Rough figures, taken from calculations and perturbed at random

According to approximate HSE06, the Ti_{Hf}-O_{i} associate in ferroelectric orthorhombic hafnia has a pairing energy (> 0 is attractive) for neutral pair from neutral constituents of 0.7 eV.